Estimates, from a fitted model

# ML-estimated incompressibility [GPa]; ML-estimated tensile modulus [GPa]
Zn0.89Fe0.11Se 61 70
NiC12N4F2 22 30.2
Co3Zr5 (#123) 110 97
Au5SnAl2Ti 130 85
BaCu3O12Ti4 180 235
CaSiP2 65 78
LuOF (#129) 140 187
CoMg2O3 160 243
PdZn2Cs6Cl12 15 17.7
MoMgBaO4 120 160
Ga2BaSm2O7 140 185
Ti0.9Hf2.1N1.29 180 258
IF 12 18.9
Ga4Tb 75 94
H6O10Rb2Te 22 25.2
Cs2K0.87MnNa1.13O6 32 36.8
HfSi2Cl6 14 20.5
BiSeCl 30 32.3
Al0.89Er0.05La1.95 42 51
LaNiPtO0.99F0.01 130 116
AsSbPt 180 199
MgH 43 65
MoAl2 160 233
Co2S3 100 151